crystal, symmetry, functional, result
CsIn8Ag2SbSe7S5, P-1, ML-r2SCAN meta-GGA, electronic permittivity 6.3
Fr2PdF5, P4/mmm, ML-r2SCAN meta-GGA, electronic permittivity 3.4
CaMg2Al4In2Se12, P-1, ML-r2SCAN meta-GGA, electronic permittivity by r2SCAN 5.6
In3FeCu4As4O20, C2, ML-HSE06 hybrid DFT, electronic permittivity 3.9
Ac2ZnSi2P4N12, P-1, ML-r2SCAN meta-GGA, electronic permittivity by r2SCAN 4.7
K2Zn(SO4)2, P21/c, ML-PBEsol+U, electronic permittivity 2.4
MgSbF5, C2/c, ML-r2SCAN meta-GGA, electronic permittivity 2.4
In2AlCrO6, R3, "ML-HSE06, on the structure from r²SCAN+U", electronic permittivity 4.1